Surrogate-model predictions

wurtzite GaN, Te on the N sublattice with substitutional P on the Ga site as its nearest neighbour
functional: estimated HSE06
remark: shallow levels aren't counted
transition level above valence band (+3/+1): 1.99 eV

monoclinic ZrO2, F on O's site next to Re on Zr's site
functional: estimated HSE06
pair binding energy (F_O(+1) + Re_Zr(-2) → F_O–Re_Zr(-1)): 0.55 eV